Values estimated by a neural network for known or invented materials (not simulated directly):

Calculations on interstitial O in AgZr2TeO8 (space group C2/m) with ML-HSE (remark: further charges may be stable) yield a transition level above valence band (+1/0) of 0.87 eV.
Calculations on an yttrium-on-indium antisite in cubic Bi<sub>3</sub>In<sub>5</sub>Y<sub>3</sub>AsO<sub>19</sub> (space group Ia-3d) with ML-r²SCAN with HSE06 band edges (remark: further charges may be stable) yield a transition level above valence band (+1/0) of 0.57 eV.